Values estimated by a neural network for possibly hypothetical materials (not first-principles results)

Q: What does ML-r2SCAN meta-GGA give for NbRuPt4 [P42/m]?
A: The ρ_0 × λ is 12.2 ×10⁻¹⁶ Ω m².

Task: estimate the ML-r2SCAN with HSE06 band edges result for LaRh2 on c-BN(110) (remark: this method failed a lab check).
Answer: p-type SBH 3.32 eV